Estimated by a model fitted to DFT

ZrC(100) on Rb₂PtC₂(101̄0) / surrogate r2SCAN+rVV10 (remark: this method failed a lab check: work of separation) / ideal work of separation (W_sep): 0.33 J m-2
CaMg₂As₂(0001) on CdCl₂(0001) / surrogate r2SCAN+rVV10 / ideal work of separation (W_sep): 0.25 J m-2
K(110) on O-ended PdCoO2(0001) (delafossite structure) / surrogate r2SCAN+rVV10 (remark: this method has passed no lab check, and failed one on pairs that react) / separation work: 2.74 J m-2
Pt₂Ge(101̄1) on Ta(110) / surrogate r2SCAN+rVV10 / ideal work of separation (W_sep): 4.88 J m-2
TiN(100) on NbPd₃(112) / surrogate r2SCAN+rVV10 / ideal work of separation (W_sep): 2.16 J m-2
TiIr₃(110) on Cu(111) / surrogate r2SCAN+rVV10 / ideal work of separation (W_sep): 3.88 J m-2
Al(001) on top of PbO(001) (litharge structure) / surrogate r2SCAN+rVV10 (remark: this method failed a lab check: a work of adhesion's change between two substrates) / separation work: 0.4 J m-2
Fddd TiSi2(111) on P63/mmc Be(10-10) / surrogate r2SCAN+rVV10 / ideal work of separation (W_sep): 2.4 J m-2
PdGe(011) on Pd₃S(001) / surrogate r2SCAN+rVV10 / ideal work of separation (W_sep): 2.7 J m-2
ThN(100) on NaCl(100) / surrogate r2SCAN+rVV10 (remark: this method failed a lab check: work of separation) / ideal work of separation (W_sep): 0.41 J m-2
Ga₄GeO₈(001) on TiPtGe(110) / surrogate r2SCAN+rVV10 / ideal work of separation (W_sep): 2.36 J m-2
Mo₃Ge(100) on Mo(110) / surrogate r2SCAN+rVV10 / ideal work of separation (W_sep): 4.81 J m-2